Please note that all values here are machine-learned estimates of the indicated method's results, not actual calculations or measurements. Some random noise has been added.

The entry for C at an interstitial site at the junction of Hf3Si2 and Si (111) (remark: an idealized interface) records the ML-predicted r2SCAN meta-GGA interface segregation energy as -2.6 eV.
ML-predicted r2SCAN meta-GGA predicts the interfacial dopant segregation energy for H at an interstitial site located at the Ge (001)/RhSi boundary (remark: an idealized interface) to be -1.15 eV.
At the ML-predicted r2SCAN meta-GGA level, the minimum segregation energy (interface minus semiconductor interior, at the most favourable site) for Al substituting for Ge at the interface of Ru (hcp) on Ge (001) (remark: an idealized interface) is -1.3 eV.
The predicted segregation energy (negative when the best interface site is more stable than a site inside the semiconductor) for a substitutional In atom in the interfacial region of YGa2/SiGe (001) (remark: an idealized interface), using ML-predicted r2SCAN meta-GGA, is -1.20 eV.
